{"formula": "Na(N2H4)2(BH4)", "sg": "Cc, No. 9", "case": "hydrogen-site vacancy", "xc": "ML-r2SCAN with HSE06 band edges", "remark": "further charges may be stable", "(+1/0) CTL above the VBM [eV]": 2.98}
{"formula": "BaCu2ThS4", "sg": "P21", "xc": "ML-DFT (r2SCAN)", "ΔHf [eV atom⁻¹]": -1.58}
{"formula": "amorphous In70W16Ga14 oxide", "xc": "ML-r2SCAN with HSE06's shift", "remark": "a learned potential made the glass; this method failed a lab check", "predicted optical band gap (Tauc) [eV]": 3.17}
{"formula": "La3Bi5O12", "sg": "P-1", "case": "at 300 K", "xc": "ML-DFT (r2SCAN)", "lattice thermal conductivity without isotope scattering [W/(m·K)]": 1.37}